Machine-learning estimates, not calculations

Ti(10-11) on NiB(010) by ML-predicted r²SCAN+rVV10 -> work of separation (WoS) 4.3 J m⁻²